Machine-learning estimates, not calculations

With estimated hybrid DFT (HSE06), we obtain for the zirconium–manganese complex (Zr(Ga)–Mn(i)) in α-GaN a binding energy (positive if they attract) (Zr_Ga(+1) + Mn_i(+2) → Zr_Ga–Mn_i(+3)) of -0.84 eV.
With ML-predicted hybrid DFT (HSE06), we obtain for Al on Ga's site next to Cu on Ga's site in zinc-blende GaAs (F-43m) a binding energy (positive if they attract) (between neutral defects) of 0 eV.
Calculations on the lanthanum–vacancy complex (La(Ga)–V(In)) in InGaZnO4 (P2/m) (long-range-ordered alloy) with ML-predicted hybrid DFT (HSE06) yield a binding energy (positive if they attract) (between neutral defects) of 0.96 eV.
Calculations on B on Ce's site next to Na on Ce's site in ceria (CeO2) (Fm-3m) with surrogate hybrid DFT (HSE06) yield a binding energy (positive if they attract) (B_Ce(-1) + Na_Ce(-3) → B_Ce–Na_Ce(-4)) of 0.23 eV.